Machine-learning estimates, not calculations

* cubic MgAu(111)/cubic NbIr3(100) stack: ML-predicted r2SCAN+rVV10 work of separation 3.45 J/m2
* hexagonal WN(10-12)/cubic InAs(110) stack: ML-predicted r2SCAN+rVV10 (remark: this method failed a lab check: work of separation) work of separation 2.27 J/m2
* La2SiO5(100)–Fe(110) interface: ML-predicted r2SCAN+rVV10 (remark: this method failed a lab check: a work of adhesion's change between two substrates) work of separation 1.2 J/m2
* orthorhombic Sr2Sn(100)/triclinic HfZrO4(001) [baddeleyite (001)] stack: ML-predicted r2SCAN+rVV10 work of separation 1.11 J/m2
* cubic RbAu(110)/trigonal La2O2S(0001) stack: ML-predicted r2SCAN+rVV10 work of separation 0.45 J/m2
* tetragonal VNi3(101)/hexagonal ZrTe(11-20) stack: ML-predicted r2SCAN+rVV10 work of separation 3.06 J/m2
* P63/mmc Nb4AlC3(0001) on F-43m GaN(111)A: ML-predicted r2SCAN+rVV10 (remark: this method failed a lab check: work of separation) work of separation 4.84 J/m2
* I-42d AgInSe2(101) on F-43m HfPdSn(110): ML-predicted r2SCAN+rVV10 work of separation 1.74 J/m2
* monoclinic Ir4Si5(001)/tetragonal NbTe4(111) stack: ML-predicted r2SCAN+rVV10 work of separation 1.42 J/m2
* hexagonal YSi2(10-11)/monoclinic ZrSe3(001) stack: ML-predicted r2SCAN+rVV10 (remark: this method failed a lab check: work of separation) work of separation 0.66 J/m2
* Im-3m Ta(110) on F-43m TiCoSb(100): ML-predicted r2SCAN+rVV10 (remark: this method failed a lab check: work of separation) work of separation 3.51 J/m2
* orthorhombic YCuS2(100)/trigonal Pr2O2S(01-11) stack: ML-predicted r2SCAN+rVV10 work of separation 0.69 J/m2
* tetragonal Cr5B3(101)/cubic ZnS(110) stack: ML-predicted r2SCAN+rVV10 (remark: this method failed a lab check: work of separation) work of separation 2.17 J/m2
* rhombohedral PtCoO2(11-20)/orthorhombic NiSi(111) stack: ML-predicted r2SCAN+rVV10 work of separation 3 J/m2
* cubic K(100)/cubic ScAl3(100) stack: ML-predicted r2SCAN+rVV10 work of separation 0.75 J/m2
* trigonal NiTe2(0001)/orthorhombic GdAlO3(110) stack: ML-predicted r2SCAN+rVV10 (remark: this method failed a lab check: work of separation) work of separation 0.36 J/m2
* orthorhombic PdSi(101)/orthorhombic Pt2Ge3(001) stack: ML-predicted r2SCAN+rVV10 work of separation 2.23 J/m2
* hexagonal MoP(10-10)/orthorhombic Ca3AsN(100) stack: ML-predicted r2SCAN+rVV10 (remark: this method failed a lab check: work of separation) work of separation 1.26 J/m2
* cubic KMgH3(110)/trigonal Ba3MgNb2O9(11-20) stack: ML-predicted r2SCAN+rVV10 work of separation 1.46 J/m2
* Pnma GeS(100) on P-31m CdAs2O6(10-11): ML-predicted r2SCAN+rVV10 work of separation 0.37 J/m2
* monoclinic Ta2Te3(20-1)/cubic ThTe(111) stack: ML-predicted r2SCAN+rVV10 work of separation 1.47 J/m2
* hexagonal YSi2(10-10)/monoclinic HfSe3(001) stack: ML-predicted r2SCAN+rVV10 (remark: this method failed a lab check: work of separation) work of separation 0.42 J/m2
* cubic HfW2(100)/cubic Y2C3(100) stack: ML-predicted r2SCAN+rVV10 work of separation 3.6 J/m2
* orthorhombic TiGe2(010)/cubic Pd13Te3(111) stack: ML-predicted r2SCAN+rVV10 work of separation 3.1 J/m2